Estimates, from a fitted model

For each compound: ML-estimated effective mass of electrons [m0]; ML-estimated shear modulus [GPa]
AgSe (R3m, #160) 0.272 10.4
La2MgS4 0.77 31.6
InAlSb2 0.070 26.2
NbFeTe2O8 8.5 43.1
Sr2CdP0.7As1.3 0.180 28.0
Zn0.97Hg0.03Se (F-43m, #216) 0.132 27.9
LiIn5Te8 0.158 12.7
P2O (Pn-3m, #224) 0.89 14.4
Cu1.16Ba0.29In1.1Si0.45O4 3.05 55
Li6Ga3As5 0.229 35.8
Br2PbS5 (P21/c) 0.83 9.6
AlTe 0.473 15.0
Lu2Al2CdP2S12 1.06 21.0
BeSb2 0.349 35.8
Cd1.45Sc0.275In0.825Sn0.45O4 0.235 54
PrZnSiAs3 0.380 37.5
Li2P2Se6 0.90 10.7
AlZn3InO6 0.289 57
TeICl (Pnma, #62) 0.62 7.7
Tl0.01Cs0.99Br (Fm-3m, #225) 0.405 7.5
HfI2 0.83 16.3
TbTeBr 0.78 14.6